Machine-learning estimates (not first-principles results):

| crystal | method | remark | result |
|---|---|---|---|
| YLuO3/KTa0.75Nb0.25O3 heterojunction on SrTiO3(001) | an ML model of a dielectric-dependent hybrid+SOC | this method failed a lab check | CBO (KTa0.75Nb0.25O3 relative to YLuO3) -3.39 eV |
| Sr0.5Pb0.5TiO3/YSc0.5In0.5O3 heterojunction on Na0.5Ag0.5SbO3(001) | an ML model of a dielectric-dependent hybrid+SOC | this method failed a lab check | CBO (YSc0.5In0.5O3 relative to Sr0.5Pb0.5TiO3) 2.93 eV |
| CaTiO3/SrHf0.25Sn0.75O3 heterojunction on SrTiO3(001) | an ML model of a dielectric-dependent hybrid+SOC | this method failed a lab check | CBO (SrHf0.25Sn0.75O3 relative to CaTiO3) 1.12 eV |
| YAl0.25In0.75O3/NaTaO3 heterojunction on LSAT(001) | an ML model of a dielectric-dependent hybrid+SOC | this method failed a lab check | CBO (NaTaO3 relative to YAl0.25In0.75O3) -1.44 eV |
| KNbO3/K0.5Na0.5Ta0.75Nb0.25O3 on BiLuO3(001) | an ML model of a dielectric-dependent hybrid+SOC | this method failed a lab check | CBO (K0.5Na0.5Ta0.75Nb0.25O3 relative to KNbO3) 0.41 eV |
| LaInO3/BiLuO3 heterojunction on LaScO3(001) | an ML model of a dielectric-dependent hybrid+SOC | this method failed a lab check | CBO (BiLuO3 relative to LaInO3) -0.42 eV |
| β-Al0.5In0.5GaO3/β-Al0.75In0.25GaO3 heterojunction on β-Al0.25Ga1.75O3(010) | an ML model of a dielectric-dependent hybrid+SOC | this method failed a lab check | CBO (β-Al0.75In0.25GaO3 relative to β-Al0.5In0.5GaO3) 0.66 eV |
| LaAl0.25Sc0.75O3/BaHf0.25Ti0.75O3 on K0.5Ag0.5SbO3(001) | an ML model of a dielectric-dependent hybrid+SOC | this method failed a lab check | CBO (BaHf0.25Ti0.75O3 relative to LaAl0.25Sc0.75O3) -2.90 eV |
| β-Al1.25In0.5Ga0.25O3/β-(Al0.375Ga0.625)2O3 heterojunction on β-Al0.5Ga1.5O3(−201) | an ML model of a dielectric-dependent hybrid+SOC | this method failed a lab check | CBO (β-Al0.75Ga1.25O3 relative to β-Al1.25In0.5Ga0.25O3) 0.02 eV |
| La0.5Y0.5LuO3/SrSnO3 on NaNbO3(001) | an ML model of a dielectric-dependent hybrid+SOC | this method failed a lab check | CBO (SrSnO3 relative to La0.5Y0.5LuO3) -3.09 eV |
| Y0.5Bi0.5Al0.5Lu0.5O3/AgNbO3 heterojunction on GdScO3(001) | an ML model of a dielectric-dependent hybrid+SOC | this method failed a lab check | CBO (AgNbO3 relative to Y0.5Bi0.5Al0.5Lu0.5O3) -2.02 eV |
| β-(Al0.75Ga0.25)2O3/β-(Al0.625Ga0.375)2O3 heterojunction on β-AlIn0.25Ga0.75O3(010) | an ML model of a dielectric-dependent hybrid+SOC | this method failed a lab check | CBO (β-Al1.25Ga0.75O3 relative to β-Al1.5Ga0.5O3) -0.18 eV |
| SrZrO3/PbZr0.25Ti0.75O3 heterojunction on SrZr0.5Hf0.5O3(001) | an ML model of a dielectric-dependent hybrid+SOC | this method failed a lab check | CBO (PbZr0.25Ti0.75O3 relative to SrZrO3) -2.03 eV |
| Ca0.5Pb0.5TiO3/SrSnO3 on BaTiO3(001) | an ML model of a dielectric-dependent hybrid+SOC | this method failed a lab check | CBO (SrSnO3 relative to Ca0.5Pb0.5TiO3) 0.12 eV |
| La0.5Bi0.5ScO3/BaTiO3 heterojunction on GdScO3(001) | an ML model of a dielectric-dependent hybrid+SOC | this method failed a lab check | CBO (BaTiO3 relative to La0.5Bi0.5ScO3) -1.35 eV |
| SrHf0.75Ti0.25O3/KTa0.5Nb0.5O3 on PrScO3(001) | an ML model of a dielectric-dependent hybrid+SOC | this method failed a lab check | CBO (KTa0.5Nb0.5O3 relative to SrHf0.75Ti0.25O3) -1.38 eV |
| β-(Al0.375Ga0.625)2O3/β-Al0.75In0.25GaO3 heterojunction on β-Al0.25In0.25Ga1.5O3(−201) | an ML model of a dielectric-dependent hybrid+SOC | this method failed a lab check | CBO (β-Al0.75In0.25GaO3 relative to β-Al0.75Ga1.25O3) -0.01 eV |
| Sr0.5Pb0.5Zr0.75Ti0.25O3/AgTaO3 heterojunction on PbHfO3(001) | an ML model of a dielectric-dependent hybrid+SOC | this method failed a lab check | CBO (AgTaO3 relative to Sr0.5Pb0.5Zr0.75Ti0.25O3) -0.57 eV |
| SrSnO3/LaScO3 heterojunction on PbHf0.75Ti0.25O3(001) | an ML model of a dielectric-dependent hybrid+SOC | this method failed a lab check | CBO (LaScO3 relative to SrSnO3) 2.57 eV |
| BaTiO3/PbTiO3 heterojunction on LaAl0.75Sc0.25O3(001) | an ML model of a dielectric-dependent hybrid+SOC | this method failed a lab check | CBO (PbTiO3 relative to BaTiO3) 0.08 eV |
| β-In0.5Ga1.5O3/β-Al0.5Ga1.5O3 on β-Al0.5Ga1.5O3(−201) | an ML model of a dielectric-dependent hybrid+SOC | this method failed a lab check | CBO (β-Al0.5Ga1.5O3 relative to β-In0.5Ga1.5O3) 0.59 eV |
| Na0.5Ag0.5NbO3/SrSnO3 heterojunction on SrHf0.25Ti0.75O3(001) | an ML model of a dielectric-dependent hybrid+SOC | this method failed a lab check | CBO (SrSnO3 relative to Na0.5Ag0.5NbO3) 0.72 eV |
| SrHfO3/KTa0.25Nb0.75O3 heterojunction on PbZr0.5Hf0.5O3(001) | an ML model of a dielectric-dependent hybrid+SOC | this method failed a lab check | CBO (KTa0.25Nb0.75O3 relative to SrHfO3) -2.96 eV |
| SrHfO3/KNbO3 heterojunction on BiInO3(001) | an ML model of a dielectric-dependent hybrid+SOC | this method failed a lab check | CBO (KNbO3 relative to SrHfO3) -3.06 eV |